Estimates, from a fitted model

For each compound: ML-estimated a-axis lattice constant [ångströms]; ML-estimated highest optical phonon frequency [THz]; ML-estimated bulk modulus [gigapascals]; ML-estimated volume per atom [Å³]
RbWF6 (R-3): 7.38, 20.9, 13, 17.13
As₃FO₁₂Pb₅ (No. 176): 9.99, 26.6, 57, 15.54
Ga₇Se₁₀ (No. 155): 8.67, 8.88, 42, 24.9
Cr₃Rh (No. 194): 4.523, 8.42, 200, 12.73
Sc₂Yb (No. 194): 6.149, 5.93, 39, 29.1
Sr8Ga16.19Si27Ge2.81 (Pm-3n): 10.16, 12.7, 73, 20.6
Be₀.₁₈Cd₂.₈₂P₂ (No. 137): 9.07, 12.5, 66, 22.5
Y₀.₅₂Tb₀.₄₈Rh₃C₀.₄₄₄ (No. 221): 5.107, 13.2, 190, 15.33
La₂MgPd₂ (No. 127): 7.90, 5.80, 60, 24.6
LuSi₁.₅₀₃Tl₀.₁₆₇ (No. 191): 6.56, 12.3, 90, 18.93
FeAg₀.₀₁H₄N₀.₉₉F₄ (No. 135): 6.58, 73.8, 34, 9.17
N₂NdSc₂ (No. 139): 3.434, 15.3, 120, 16.04
elpasolite Cs₂F₆FeK: 9.31, 14.8, 37, 18.53
H₆MoO₁₀Rb₂W (No. 146): 9.02, 74.8, 25, 13.34
NdAg₀.₃Pd₀.₇As (No. 194): 4.450, 6.22, 90, 21.2
Ag₃ISe (No. 146): 7.67, 5.55, 43, 24.2